{"compound": "amorphous Te₀.₅₃Si₀.₃₂Se₀.₁₅", "method": "ML-HSE06 hybrid DFT", "remark": "a learned potential made the glass", "estimated E_gap (excl. tail states) [eV]": 1.96}
{"compound": "amorphous As₀.₇₅S₀.₁₈Se₀.₀₇", "method": "ML-r2SCAN+D3", "remark": "a learned potential made the glass", "estimated E_gap (excl. tail states) [eV]": 1.44}
{"compound": "amorphous silicon titanium calcium oxynitride (Si₀.₅₆Ti₀.₃Ca₀.₁₄O₁.₄₂₃N₀.₂₉₁)", "method": "ML-HSE06 hybrid DFT", "remark": "a learned potential made the glass", "estimated electronic gap counting tail states [eV]": 3.49}
{"compound": "amorphous Se₀.₇₅Sb₀.₁₆S₀.₀₉", "method": "ML-HSE06 hybrid DFT", "remark": "a learned potential made the glass", "estimated E_gap (excl. tail states) [eV]": 1.70}
{"compound": "amorphous As84Ta14Y2 oxynitride with 18% N", "method": "ML-r2SCAN meta-GGA", "remark": "a learned potential made the glass", "estimated electronic gap counting tail states [eV]": 2.57}
{"compound": "amorphous Si81Sc12Mg7 oxynitride with 15% N", "method": "ML-HSE06 hybrid DFT", "remark": "a learned potential made the glass", "estimated electronic gap counting tail states [eV]": 4.71}
{"compound": "amorphous Te₀.₅₈Ga₀.₃₂Se₀.₁", "method": "ML-r2SCAN+D3", "remark": "a learned potential made the glass", "estimated E_gap (excl. tail states) [eV]": 1.18}
{"compound": "amorphous Se₀.₅₅Sb₀.₃₂Te₀.₁₃", "method": "ML-HSE06 hybrid DFT", "remark": "a learned potential made the glass", "estimated E_gap (excl. tail states) [eV]": 1.40}
{"compound": "amorphous S₀.₅₃Se₀.₂₃Sb₀.₁₄Si₀.₁", "method": "ML-r2SCAN+D3", "remark": "a learned potential made the glass", "estimated E_gap (excl. tail states) [eV]": 1.69}
{"compound": "amorphous Ta37Mg31Si32 oxide", "method": "ML-HSE06 hybrid DFT", "remark": "a learned potential made the glass", "estimated electronic gap counting tail states [eV]": 5.05}
{"compound": "amorphous As10Ga6Ge8Se76", "method": "ML-HSE06 hybrid DFT", "remark": "a learned potential made the glass", "estimated E_gap (excl. tail states) [eV]": 2.14}
{"compound": "amorphous Ge35Si22Se26Ga17", "method": "ML-r2SCAN+D3", "remark": "a learned potential made the glass", "estimated E_gap (excl. tail states) [eV]": 1.50}
{"compound": "amorphous silicon aluminum oxynitride (Si₀.₆₇Al₀.₃₃O₁.₃₃₅N₀.₃₃₄)", "method": "ML-HSE06 hybrid DFT", "remark": "a learned potential made the glass", "estimated electronic gap counting tail states [eV]": 4.86}
{"compound": "amorphous S₀.₅₄Ge₀.₃₁Si₀.₁₅", "method": "ML-r2SCAN+D3", "remark": "a learned potential made the glass", "estimated E_gap (excl. tail states) [eV]": 1.99}
{"compound": "amorphous Si₀.₈₅Sc₀.₁₅Ox", "method": "ML-r2SCAN meta-GGA", "remark": "a learned potential made the glass", "estimated electronic gap counting tail states [eV]": 4.61}
{"compound": "amorphous Si₀.₆Mg₀.₃₁Al₀.₀₉O₁.₆₅", "method": "ML-r2SCAN meta-GGA", "remark": "a learned potential made the glass", "estimated electronic gap counting tail states [eV]": 4.37}
{"compound": "amorphous Te₀.₅₂Sb₀.₂₁S₀.₂₁Si₀.₀₆", "method": "ML-HSE06 hybrid DFT", "remark": "a learned potential made the glass", "estimated E_gap (excl. tail states) [eV]": 1.46}
{"compound": "amorphous Si₀.₅₄La₀.₃₇Ta₀.₀₉O₁.₈₆", "method": "ML-r2SCAN meta-GGA", "remark": "a learned potential made the glass", "estimated electronic gap counting tail states [eV]": 4.38}
{"compound": "amorphous Se₀.₄₅Te₀.₂₇As₀.₁₆Sb₀.₀₉Si₀.₀₃", "method": "ML-r2SCAN+D3", "remark": "a learned potential made the glass", "estimated E_gap (excl. tail states) [eV]": 1.27}
{"compound": "amorphous Mg70Si24Al6 oxide", "method": "ML-HSE06 hybrid DFT", "remark": "a learned potential made the glass", "estimated electronic gap counting tail states [eV]": 4.93}
{"compound": "amorphous silicon yttrium oxynitride (Si₀.₉₅Y₀.₀₅O₁.₆₄N₀.₂₂₄)", "method": "ML-r2SCAN meta-GGA", "remark": "a learned potential made the glass", "estimated electronic gap counting tail states [eV]": 4.00}
{"compound": "amorphous Y68As32 oxide", "method": "ML-HSE06 hybrid DFT", "remark": "a learned potential made the glass", "estimated electronic gap counting tail states [eV]": 4.87}
{"compound": "amorphous Sb52Ti40Al8 oxynitride with 8% N", "method": "ML-HSE06 hybrid DFT", "remark": "a learned potential made the glass", "estimated electronic gap counting tail states [eV]": 3.27}
{"compound": "amorphous Si₀.₇₃As₀.₁₅Te₀.₁₂", "method": "ML-HSE06 hybrid DFT", "remark": "a learned potential made the glass", "estimated E_gap (excl. tail states) [eV]": 1.85}
{"compound": "amorphous Ge₀.₃₄Se₀.₂₇Ga₀.₂As₀.₁₉", "method": "ML-HSE06 hybrid DFT", "remark": "a learned potential made the glass", "estimated E_gap (excl. tail states) [eV]": 1.78}
{"compound": "amorphous Si₀.₅₅Al₀.₃La₀.₁₅O₁.₇₇", "method": "ML-r2SCAN meta-GGA", "remark": "a learned potential made the glass", "estimated electronic gap counting tail states [eV]": 4.33}
{"compound": "amorphous Si₀.₈₁Al₀.₁₅Ti₀.₀₄Ox", "method": "ML-r2SCAN meta-GGA", "remark": "a learned potential made the glass", "estimated electronic gap counting tail states [eV]": 3.66}
{"compound": "amorphous Se₀.₇₂Sb₀.₂₈", "method": "ML-r2SCAN+D3", "remark": "a learned potential made the glass", "estimated E_gap (excl. tail states) [eV]": 0.98}
{"compound": "amorphous Si₀.₈₄Mg₀.₀₉Y₀.₀₇Ox", "method": "ML-HSE06 hybrid DFT", "remark": "a learned potential made the glass", "estimated electronic gap counting tail states [eV]": 5.90}
{"compound": "amorphous Se₀.₆₅Ge₀.₂₆As₀.₀₉", "method": "ML-HSE06 hybrid DFT", "remark": "a learned potential made the glass", "estimated E_gap (excl. tail states) [eV]": 2.27}
{"compound": "amorphous As47La30Al23 oxynitride with 21% N", "method": "ML-r2SCAN meta-GGA", "remark": "a learned potential made the glass", "estimated electronic gap counting tail states [eV]": 2.99}
{"compound": "amorphous Se₀.₄₆Ge₀.₂₂Si₀.₁₈Te₀.₁₄", "method": "ML-HSE06 hybrid DFT", "remark": "a learned potential made the glass", "estimated E_gap (excl. tail states) [eV]": 2.07}